# Estimates from a network trained on simulations

Ga2Mg4N16P6Sn (No. 148), 300 K | ML-r2SCAN | isotopically pure lattice thermal conductivity 13.0 W/(m K)
CaLiNbO4 (No. 95), 300 K | ML-r2SCAN | isotopically pure lattice thermal conductivity 3.4 W/(m K)
Nd3CuGeS7 (P63), at 300 K | ML-r2SCAN | isotopically pure lattice thermal conductivity 2.65 W/(m K)
CdCsLuTe3 (No. 63), 300 K | ML-r2SCAN | isotopically pure lattice thermal conductivity 0.92 W/(m K)
barium selenide (No. 180) | ML-r2SCAN+rVV10 | mean lattice thermal conductivity with one isotope of each element at 300 K by the Boltzmann equation in r2SCAN 2.81 W/(m K)
Cu3MgV4O14 (P1), at 300 K | ML-r2SCAN | isotopically pure lattice thermal conductivity 1.57 W/(m K)
CdGa2S4 (F222), at 300 K | ML-r2SCAN | isotopically pure lattice thermal conductivity 5.6 W/(m K)
SrSc2S4 (C2/m) | ML-r2SCAN+rVV10 | mean lattice thermal conductivity with one isotope of each element at 300 K by the Boltzmann equation in r2SCAN 4.3 W/(m K)
Al3GeSb3Se (No. 160), temperature: 300 | ML-r2SCAN+rVV10 | mean lattice thermal conductivity with one isotope of each element at 300 K by the Boltzmann equation in r2SCAN 17.8 W/(m K)
barium yttrium oxide (No. 62), 300 K | ML-r2SCAN | isotopically pure lattice thermal conductivity 5.6 W/(m K)
HgSeSrTe (No. 115) | ML-r2SCAN | mean lattice thermal conductivity with one isotope of each element at 300 K by the Boltzmann equation in r2SCAN 0.55 W/(m K)
Ga10Mg2Sr3Te20 (No. 12), 300 K | ML-r2SCAN | isotopically pure lattice thermal conductivity 0.56 W/(m K)